Surrogate-model predictions

When P3121 Se(10-10) on P4mm PbTiO3(100) is calculated with surrogate r2SCAN+rVV10, the ideal work of separation is 0.4 J m-2.